ML estimates for materials that may not exist (not simulated directly)

We ran ML-vdW-DF-cx on Y₅SnSe₅ (yttrium tin selenide) (No. 12) and found that its estimated E_gap is 0.00 eV. When Y₅O₄(TeO₃)₂Br₃ (No. 12) is calculated with ML-r2SCAN meta-GGA, the electron effective mass m* is 1.26 m₀. We ran ML-r2SCAN meta-GGA on neutral V_{Y} in Y-Zn-Ga compound Y₂Zn₃Ga₂ (No. 12) (Y-rich conditions) and found that its formation energy E_f is 3.22 eV. When Zn₆Sc₅N₉ (zinc scandium nitride) (No. 147) is calculated with ML-r2SCAN meta-GGA (remark: without LO-TO splitting), the top zone-centre optical mode is 663 cm⁻¹. We ran ML-r²SCAN with HSE06 band edges on ScNiGa2 on InGaP2(001) (remark: this method failed a lab check) and found that its Ec − EF at the interface is 0.63 eV. When CaSnF₆(01-12) on top of Bi₂In₄S₉(101), lattice match 3 is calculated with ML-r²SCAN+rVV10 (remark: this method failed a lab check), the ideal work of separation (W_sep) is 0.32 J/m^2. We ran ML-r²SCAN+rVV10 with HSE06 band edges on the BiFeO₃(11-20)/BaHfN₂(001) heterojunction and found that its valence-band offset (film minus the substrate) is -1.88 eV. When the AlₓGa₁₋ₓP (x = 0.25)–Al₀.₅Ga₀.₅As₀.₈₁₂₅P₀.₁₈₇₅ heterointerface, coherently strained to (001)-oriented GaAs₀.₄₃₇₅P₀.₅₆₂₅ is calculated with ML-HSE06 + SOC (remark: this method failed a lab check), the conduction-band offset (second layer minus the first layer) is 0.10 eV.